Formula, Method, Remark, Result
glassy 62.1SnO₂·22.8In₂O₃·15.2Ga₂O₃, ML-r²SCAN+rVV10, a learned potential made the glass, density 6.5 g/cm3
film of hexagonal PdTe(0001) on orthorhombic ZnSb(100), ML-r²SCAN+rVV10, this method failed a lab check, W_sep 1.1 J m-2